{"formula": "MgRhIn", "sg": "P-62m", "xc": "ML-r²SCAN", "plasma energy ħω_p (r2SCAN) [eV]": 4.75}
{"formula": "BaCo2AlC", "sg": "Cmcm", "xc": "ML-r²SCAN", "Drude plasma energy ħΩ_p [eV]": 2.28}
{"formula": "Sc4Sb3Se", "sg": "Cmmm", "xc": "ML-r²SCAN", "plasma energy ħω_p (r2SCAN) [eV]": 3.48}
{"formula": "Sr7Mg8Pd2Rh7Au", "sg": "P-6m2", "xc": "ML-r²SCAN", "Drude plasma energy ħΩ_p [eV]": 2.85}
{"formula": "Mg9AlCoMo3Rh2", "sg": "I-4m2", "xc": "ML-r²SCAN", "Drude plasma energy ħΩ_p [eV]": 2.39}
{"formula": "Ho3Os4Si13", "sg": "Pm-3n", "xc": "ML-r²SCAN", "Drude plasma energy ħΩ_p [eV]": 1.93}
{"formula": "MgFeAgB5", "sg": "R3m", "xc": "ML-r²SCAN", "plasma energy ħω_p (r2SCAN) [eV]": 2.33}
{"formula": "Y6CaTe2", "sg": "P-62m", "xc": "ML-r²SCAN", "Drude plasma energy ħΩ_p [eV]": 1.67}